According to ML-r2SCAN+rVV10, amorphous Cu72Ti18Si6Ba4 oxide (remark: a learned potential made the glass) has a material density of 5.07 g/cm³.